## AgTe3I [Pmna]
ML-r2SCAN shifted to the HSE06 gap+SOC results
Abbe value: 5.02

## Rb2Tl3InBr6Cl2 [I4/m]
ML-r2SCAN+rVV10 shifted to the HSE06 gap results
Abbe value: 18.7